# Predictions of a model fitted to DFT for materials that may not exist (not simulated directly)

ML-r2SCAN run on TiCu2Ge2 (space group I4/mmm, #139) finished: shear modulus of elasticity = 36 GPa
ML-r2SCAN run on Ca3P2 (space group C2/m) finished: shear modulus of elasticity = 22 GPa
ML-r2SCAN run on Tl4Nb4O13 (space group F-43m, #216) finished: shear modulus of elasticity = 74 GPa
ML-r2SCAN+U+rVV10 run on Mg3CoBr8 (space group Pbcm, #57) finished: shear modulus of elasticity = 15 GPa
ML-r2SCAN+rVV10 run on Nb5As7O30 (space group P2, #3) finished: shear modulus of elasticity = 36 GPa
ML-r2SCAN+rVV10 run on Cs3Be4As4F23 (space group P3m1, #156) finished: shear modulus of elasticity = 9 GPa
ML-r2SCAN run on MgSeO4 (magnesium selenate) (space group C2/c, #15) finished: shear modulus of elasticity = 36 GPa
ML-PBEsol run on Fe4Ni3PdSi16 (space group P4/mmm) finished: shear modulus of elasticity = 59 GPa
ML-r2SCAN+rVV10 run on CaPd2Si (space group I-4m2, #119) finished: shear modulus of elasticity = 31 GPa
ML-r2SCAN+U run on VN2O7 (space group R32, #155) finished: shear modulus of elasticity = 10 GPa
ML-r2SCAN run on CaMgInSiAs (space group P3m1) finished: shear modulus of elasticity = 37 GPa
ML-r2SCAN+U run on MgV7O16 (space group Cmm2, #35) finished: shear modulus of elasticity = 51 GPa
ML-r2SCAN run on Hf2YSb3 (space group P-4m2, #115) finished: shear modulus of elasticity = 47 GPa
ML-r2SCAN+U run on Ba2Li2TiZnTeO12 (space group P4_2nm, #102) finished: shear modulus of elasticity = 49 GPa
ML-r2SCAN run on BaIr5B3 (space group C2/m, #12) finished: shear modulus of elasticity = 87 GPa
ML-r2SCAN run on Pr3ScN4 (space group I-43m) finished: shear modulus of elasticity = 88 GPa
ML-r2SCAN+rVV10 run on Ba2MgCu2 (space group Amm2, #38) finished: shear modulus of elasticity = 10 GPa
ML-r2SCAN run on LuSe (space group Pm-3m) finished: shear modulus of elasticity = 35 GPa
ML-r2SCAN run on Zr2OsZn (space group Fm-3m, #225) finished: shear modulus of elasticity = 52 GPa
ML-r2SCAN run on Ti3InAl2 (space group P4/mmm, #123) finished: shear modulus of elasticity = 75 GPa
ML-r2SCAN run on Ca2Se20H3 (space group Pmmm) finished: shear modulus of elasticity = 10 GPa
ML-r2SCAN run on YAgSn (space group F-43m, #216) finished: shear modulus of elasticity = 40 GPa
ML-r2SCAN+rVV10 run on PaSbSe4 (space group C2/m) finished: shear modulus of elasticity = 16 GPa
ML-r2SCAN+rVV10 run on V2Al5 (space group P4/mbm, #127) finished: shear modulus of elasticity = 92 GPa